Approximate values from a learned model for known or invented materials (not first-principles results)

Q: What does ML-r2SCAN+rVV10 give for Sr<sub>4</sub>Nb<sub>2</sub>O<sub>9</sub> (P-3c1)?
A: The predicted electronic band gap is 4.31 eV.

Q: What does ML-r2SCAN give for Bi<sub>12</sub>GeO<sub>20</sub> (Pm)?
A: The static relative permittivity is 43.7.